Estimates, from a fitted model

For each compound: ML-estimated Debye temperature [K]; ML-estimated energy of formation [eV/atom]; ML-estimated Young's modulus [gigapascals]; ML-estimated highest phonon frequency [cm⁻¹]
Co2O3 = 619, -1.27, 295, 675
TiPdSn = 338, -0.66, 137, 223
Sn20TeMo4 = 220, -0.08, 94, 202
ZnCu2N2 = 360, 0.22, 126, 673
MgYGe2 = 345, -0.63, 111, 270
Nb2Ir2Na2O = 278, -0.86, 154, 495
Bi2Zr = 211, -0.46, 98, 169
Sc3Bi3B10Ir8Rh3 = 285, -0.51, 206, 725